Near room temperature, the ML-estimated highest phonon frequency of Mg2Zr3Tl4S10 is 364 wavenumbers.

Example 2.3. Li₃RbSe₅ has an ML-estimated band gap energy of 1.07 eV.

As0.1P0.9 possesses an ML-estimated optical dielectric constant of 9.

ML-estimated fundamental gap of In₂Cs₃Br₉ at 300 K: 3.8 eV